Machine-learning estimates for known or invented materials (not simulated directly):

compound; symmetry; system; functional; remark; result
amorphous SiO2 with a Zr3Mo overlayer; -; -; ML-r2SCAN; a learned potential made the glass; unrelaxed work of separation 2.97 J/m²
amorphous Ga0.6Sc0.4O1.09N0.27 on SiGe3; -; -; ML-r2SCAN with hybrid band edges; "a learned potential made the glass; this method failed a lab check"; electron barrier 1.05 eV
P63/mmc Ti3Al(10-10) on Fm-3m InTe(100); -; -; ML-r2SCAN+rVV10; this method failed a lab check; work of separation 2.37 J/m²
Cu2ZnSiS4 (CZSiS); Pmn21; V_S defect; ML-HSE06; further charges may be stable; transition level above valence band (0/-1) 1.76 eV
InCu5P; P4/mmm; one copper and one indium atom with their lattice sites swapped, charge: 0; ML-r2SCAN; -; energy to exchange two nearby atoms 0.91 eV
CoCaSrF7; P2/c; -; ML-r2SCAN+U; without LO-TO splitting; highest zone-center phonon frequency 569 cm⁻¹
amorphous Zr0.7Al0.3O1.392N0.306; -; -; ML-r2SCAN+rVV10; a learned potential made the glass; density 4.97 g/cm³
SrHfxTi1−xO3 (x = 0.5)/PbTiO3 heterojunction on NdScO3(001); -; -; an ML model of a dielectric-dependent hybrid+SOC; this method failed a lab check; electron barrier from the first layer into the second -1.04 eV